Approximate values: calculated results with some random noise added.

Property: energy of the highest saddle point for an impurity jump; system: diffusion of oxygen-site chlorine via oxygen vacancies in rhombohedral TaLiO₃ (R3c, q=+3) (remark: The guest and the vacancy have formal charges of one sign, so they may repel, and be kept together only by the definition); approximate HSE06 value: about 0.73 eV.
For reference, the approximate r2SCAN energy of the highest saddle point for an impurity jump for diffusion of oxygen-site nitrogen via oxygen vacancies in garnet Al₅Y₃O₁₂ (Ia3̄d, q=+1) is about 1.30 eV.
Approximate r2SCAN | diffusion of tungsten-site silver via tungsten vacancies in W | energy of the highest saddle point for an impurity jump | about 1.0 eV
Result for diffusion of magnesium-site tin via magnesium vacancies in MgO (q=0), approximate r2SCAN level, energy of the highest saddle point for an impurity jump: about 3.2 eV.
Density functional theory with approximate HSE06 puts the energy of the highest saddle point for an impurity jump for N migration by the vacancy mechanism in SiC (P63mc, 4H, on C's site, paired with a vacancy of C, charge -1) at 2.78 eV.
Next is Te migration by the vacancy mechanism in BAs (F-43m, zinc-blende, on As's site, paired with a vacancy of As, charge -2) (remark: In r2SCAN the search met a form with two or more host atoms on other elements' sites, 8.0 eV under the path's top; The r2SCAN search in 64 sites also met a path whose top is at only about 7.8 eV; The program warned of excitonic_instability at the lowest form or on the highest hop, so an electronic state may not be the lowest), where approximate r2SCAN puts the energy of the highest saddle point for an impurity jump at about 7.5 eV.
For diffusion of beryllium-site lithium via beryllium vacancies in wurtzite BeO (P6₃mc, q=-3) (remark: The guest and the vacancy have formal charges of one sign, so they may repel, and be kept together only by the definition), we find the approximate r2SCAN energy of the highest saddle point for an impurity jump to be about 0.79 eV.
Result for diffusion of nickel-site titanium via nickel vacancies in Ni, approximate r2SCAN level, energy of the highest saddle point for an impurity jump: about 0.9 eV.
When diffusion of beryllium-site gallium via beryllium vacancies in wurtzite BeO (P6₃mc, q=-1) is treated with approximate r2SCAN, the energy of the highest saddle point for an impurity jump is 0.77 eV.
For the energy of the highest saddle point for an impurity jump for B migration by the vacancy mechanism in GaP (F-43m, zinc-blende, on Ga's site, paired with a vacancy of Ga, charge -3) (remark: The lowest form's or the saddle's largest moves, in the smaller cell and then in HSE06, add up to over 0.8 Å, so HSE06's value is less sure), the approximate r2SCAN value is 3.3 eV.
For diffusion of silicon-site aluminum via silicon vacancies in 3C-SiC (F4̄3m, q=-1) (remark: The program warned of excitonic_instability at the lowest form or on the highest hop, so an electronic state may not be the lowest; At the highest saddle the closed shell isn't the lowest electronic state; If the spin changes on the way, to 2 unpaired electrons, the barrier in r2SCAN could be as low as 4.79 eV; If the spin changes on the way, to 2 unpaired electrons, the barrier in HSE06 could be as low as 5.42 eV), the energy of the highest saddle point for an impurity jump at the approximate r2SCAN level of theory is about 4.54 eV.
The approximate r2SCAN value of the energy of the highest saddle point for an impurity jump for C migration by the vacancy mechanism in HfO2 (Pca21, polar orthorhombic, on O's site, paired with a vacancy of O, charge 0) is about 1.4 eV.
Property: energy of the highest saddle point for an impurity jump; system: diffusion of sulfur-site nitrogen via sulfur vacancies in bulk 2H-WS₂ (P6₃/mmc, q=+1); approximate r2SCAN value: 3.62 eV.
For diffusion of germanium-site arsenic via germanium vacancies in Ge (q=-2, unpaired electrons: 1) (remark: At the lowest form or the saddle a carrier is only weakly bound, and spreads over much of the supercell; The program warned of excitonic_instability at the lowest form or on the highest hop, so an electronic state may not be the lowest), the energy of the highest saddle point for an impurity jump at the approximate HSE06 level of theory is about 0.89 eV.
The approximate HSE06 result for the energy of the highest saddle point for an impurity jump of diffusion of oxygen-site fluorine via oxygen vacancies in hexagonal La₂O₃ (P3̄m1, q=+1) (remark: At the highest saddle the closed shell isn't the lowest electronic state; In r2SCAN a state with 2 unpaired electrons is lower at the lowest form or the saddle, and no path was calculated in it) is about 1.6 eV.
The predicted energy of the highest saddle point for an impurity jump for diffusion of zirconium-site gallium via zirconium vacancies in monoclinic ZrO₂ (P2₁/c, q=-5) (remark: The guest and the vacancy have formal charges of one sign, so they may repel, and be kept together only by the definition), using approximate HSE06, is about 1.44 eV.
